| Formula | Symmetry | Theory | Result |
|---|---|---|---|
| Sr₂CoIr₃ | R3̄m, no. 166 | ML-r2SCAN | interband ε2 (1 eV) 47.7 |
| LaRu₄Ga₃ | Cm, no. 8 | ML-r2SCAN | interband ε2 (5 eV) 8.22 |
| Na₂FeO₂ | C2/m, no. 12 | ML-HSE06 | magnetisation 0.001 T |
| pseudobrookite CoTi₂O₅ | - | ML-r²SCAN+U | largest atomic moment 2.55 μB |